At the ML-r²SCAN level, Tb8Sc5GeP3Se8S (P4/nmm) shows a reflectance at 550 nm of 22.4 %.
At the ML-r²SCAN level, Ca3FeCu4 (P4/mmm) shows a reflectance at 550 nm of 59.8 %.
At the ML-r²SCAN level, ZrCoZn5 (P4/mmm) shows a reflectance at 550 nm of 48.6 %.
According to ML-r²SCAN, AgRu7Ga2 (I4/mmm) has a reflectance at 550 nm of 67.1 %.
At the ML-r²SCAN level, Ca6In2Au (Immm) shows a reflectance at 550 nm of 63.0 %.
According to ML-r²SCAN, AlPt2Ir3 (Immm) has a reflectance at 550 nm of 68.5 %.
At the ML-r²SCAN level, CaNiIr2Au4 (R-3m) shows a reflectance at 550 nm of 57.7 %.
According to ML-r²SCAN, LaNdWC3 (Pm) has a reflectance at 550 nm of 40.4 %.
According to ML-r²SCAN, TiAlGa8Ir4 (P4/nbm) has a reflectance at 550 nm of 48.9 %.
According to ML-r²SCAN, Ca2MgAu3Al4 (P-4m2) has a reflectance at 550 nm of 61.4 %.
According to ML-r²SCAN, Zr3RhRu3Ti2 (P-62m) has a reflectance at 550 nm of 54.9 %.
At the ML-r²SCAN level, TlCuTe2 (I-42d) shows a reflectance at 550 nm of 34.0 %.